Estimated by a model fitted to DFT

compound; functional; remark; separation work [J m-2]
orthorhombic PdSi(101)/cubic HoN(100); ML-predicted r2SCAN+rVV10; this method failed a lab check: work of separation; 1.6
Pm-3m Cu3Au(100) on Pm-3m VIr3(100); ML-predicted r2SCAN+rVV10; -; 5.58